Neural-network predictions for materials that may not exist (not first-principles results)

AlGa2Ir3 (1 1 0) (P4/mmm) | ML-DFT-r2SCAN | surface energy 1.39 J/m2
BeZnSe2 (P41212) | ML-DFT-r2SCAN | shear modulus 35.0 GPa
Ni4CuGa3 (P4/mmm) | ML-DFT-r2SCAN | predicted band gap 0.00 eV
Hg2MgS3 (1 0 0) (Cmc21), from the bulk band edges | ML-DFT-HSE06 | ionization potential 6.57 eV